Neural-network predictions for materials that may not exist (not first-principles results):

compound & space group & system & method & remark & result \\
\hline
dimethylammonium trichlorocuprate (C$_{2}$H$_{8}$Cl$_{3}$CuN) & P$\bar{1}$, triclinic & - & ML-r²SCAN+rVV10 & - & effective mass of holes 9.4 mₑ \\
Zr$_{2}$IrAl$_{3}$(11$\bar{2}$0) surface & P6$_{3}$/mmc, hexagonal & - & ML-r²SCAN & - & WF 4.04 eV \\
C in W at 750 K & - & - & ML-r²SCAN & - & GB segregation free energy -2.81 eV \\
HgZn3O4 & Pmn21 & Eu on Hg's site & an ML model of the study of a defect (r²SCAN, against HSE06's band edges) & further charges may be stable & defect formation energy E$_{f}$ (E$_{F}$ at midgap, most favorable chemical potentials) 0.13 eV \\
Ge$_{0.44}$Sb$_{0.28}$Se$_{0.28}$ glass & - & - & ML-r²SCAN+rVV10 & a learned potential made the glass & Young's modulus E 39.0 GPa \\
Sr$_{5}$Ge$_{3}$(0001) surface & P6$_{3}$/mcm, hexagonal & - & ML-RPBE & - & energy of nitrogen adsorption with the revised Perdew–Burke–Ernzerhof (RPBE) functional -0.12 eV \\
Ni$_{0.86}$Nb$_{0.05}$Se$_{0.09}$ glass & - & - & ML-r²SCAN & a learned potential made the glass & energy of formation ΔE$_{f}$ 0.00 eV/atom \\
rhombohedral lithium nitrate & No. 161 & Rh$_{\mathrm{Li}}$ center & ML-r²SCAN with HSE06 band edges & further charges may be stable & transition level ε(+/0) measured from the VBM 3.34 eV \\
fcc aluminum & - & dilute limit of Ru doping & ML-r²SCAN & - & solution energy referenced to the solute's elemental chemical potential -1.84 eV \\
Nb$_{4}$MnGe & P4/mcc, tetragonal & - & ML-r²SCAN & - & plasma frequency ω$_{p}$ 2.14 eV \\
Si$_{0.52}$Al$_{0.39}$Ge$_{0.09}$O$_{1.805}$ glass & - & - & ML-r²SCAN+rVV10 & a learned potential made the glass & energy of formation ΔE$_{f}$ -2.90 eV/atom \\
Sc$_{4}$RhIr$_{2}$ & R$\bar{3}$m, rhombohedral & - & ML-r²SCAN & - & shear modulus 50 GPa \\
amorphous Sn49Ge30Zn21 oxide & - & - & ML-r²SCAN+rVV10 & a learned potential made the glass & energy of formation ΔE$_{f}$ -1.70 eV/atom \\
bilayer MoSnTe & - & - & ML-r²SCAN+rVV10 & this method failed a lab check & work of separation W$_{sep}$ 0.391 J/m2 \\
bilayer Hg3Fe2O5Br2 & - & - & ML-r²SCAN+rVV10 & this method failed a lab check & work of separation W$_{sep}$ 0.354 J/m2 \\
AuBa8N2(001) surface & C2/m & - & ML-r²SCAN+rVV10 & - & WF 2.56 eV \\